Rough figures, taken from calculations and perturbed at random.

The value we adopt for the approximate HSE06 metastable E(+1/0) - E$_{VBM}$ of the V$_{O}$–Ag$_{Zn}$ center in B4 zinc(II) oxide is about 1.38 eV.
We consider the Zn$_{Ga}$–Hf$_{Ga}$ center in monoclinic gallium(III) oxide, for which the approximate HSE06 E$_{bind}$ (isolated defects minus complex) for neutral defects is about 3.55 eV.
The approximate r2SCAN data give the interfacial segregation energy (Si bulk reference) for Bi_Ge or Bi_Si at the Si$_{0.75}$Ge$_{0.25}$/Si(110) interface (0.6 x 10^14 cm^-2) (remark: the alloy is an ordered stand-in) as about -0.12 eV.
Within the approximate r2SCAN approximation, the E(+1/0) - E$_{VBM}$ for the Cr$_{i}$–In$_{Si}$ center in diamond cubic silicon takes the value 0.16 eV.
Approximate r²SCAN+rVV10 with HSE06 band edges conduction band step from LiI to TlInS$_{2}$ for P63/mmc TlInS2(0001) on Fm-3m LiI(111): -2.96 eV.
